Surrogate-model predictions

{"formula": "monoclinic hafnium oxide", "sg": "P21/c, no. 14", "case": "P–C defect pair (P_Hf–C_O)", "xc": "estimated HSE06 hybrid DFT", "E_b for neutral defects (energy released on pairing) [eV]": 3.72}